Machine-learning estimates, not calculations

At the ML-predicted r2SCAN level, the +2 state of mobile interstitial Sn in Al2O3 in C2/m (θ-phase) shows a migration barrier of 1.17 eV.
According to estimated HSE06, the Sc_Hf substitutional defect immediately neighbouring Nb on the Hf sublattice in ferroelectric orthorhombic HfO2 (remark: shallow levels aren't counted) has a depth of the -2/-3 level below the CBM of 0.35 eV.
According to ML-estimated HSE06, the nearest-neighbour configuration of Sn on the W sublattice and the Hf-on-W substitution in 2H-WSe2 has a binding energy (positive if they attract) (between neutral defects) of 0.16 eV.
According to ML-HSE06, C on the O site paired with an extra, interstitial Li atom in α-quartz SiO2 has a pair binding energy at total charge +2 of -0.46 eV.